Predictions of a model fitted to DFT for possibly hypothetical materials (not calculations):

When the (01-13) surface of Ce6Tc3Ni2Sn2Pt in #156 is calculated with ML-RPBE, the RPBE adsorption energy of H is -0.69 eV. We ran ML-r²SCAN on a dilute Sc solute in Mn in I-43m and found that its solution enthalpy referenced to the pure solute element is -0.26 eV. When P-3m1 ZrS2(0001) on I41/a AgTcO4(112) is calculated with ML-r2SCAN+rVV10 with HSE06 band edges, the valence-band offset (film minus the substrate) is 0.67 eV. We ran ML-r²SCAN on a-Si–W–Sc–O (28.9 at.% Si, 2.3 at.% W, 1.6 at.% Sc and 67.2 at.% O) (remark: a learned potential made the glass) and found that its formation energy per atom (ΔEf) is -2.89 eV per atom. When the (100) surface of Li2MgTiO4 in C2 is calculated with ML-r²SCAN, the valence band maximum below the vacuum level is 5.78 eV. When Mn2CoTc2Ru6 in C2/m is calculated with ML-r²SCAN, the electron-phonon resistivity at 300 K is 48 μΩ·cm. When single-layer MoSSe (Se side down)/In (001) is calculated with ML-r2SCAN+rVV10 with HSE06 band edges (remark: this method failed a lab check), the electron Schottky barrier is 0.67 eV. When glassy (ZrO2)0.696(TiO2)0.217(La2O3)0.087 is calculated with ML-r2SCAN with HSE06's shift (remark: a learned potential made the glass; this method failed a lab check), the estimated Tauc gap is 4.52 eV.